# Surrogate-model predictions for known or invented materials (not simulated directly)

| Formula | Symmetry | System | Method | Result |
|---|---|---|---|---|
| YO(PO$_{3}$) | Pcca | - | ML-r2SCAN+rVV10 shifted to the HSE06 gap | birefringence at a wavelength of 589 nm 0.043 |
| Co$_{3}$MnSe$_{4}$ | P$\bar{4}$3m | 300 K | ML-r²SCAN | 100 × τ$_{4ph}$⁻¹/τ$_{total}$⁻¹ for heat-carrying modes 9.8 |